a-Hf-Ba-Nb-O (cation ratio Hf:Ba:Nb = 57:25:18) was studied in ML-r2SCAN (remark: a learned potential made the glass), where its static dielectric constant equals 17. Sc7C5 (001) in C2/m was studied in ML-r2SCAN, where its surface energy equals 1.2 J/m². Interstitial antimony in Cu3SbSe3 in Pnma was studied in ML-HSE06 (remark: further charges may be stable), where its transition level above valence band (+1/0) equals 0.5 eV. Ca2MnPt3Ge4 in P-4m2 was studied in ML-r2SCAN, where its estimated band gap equals 0.0 eV.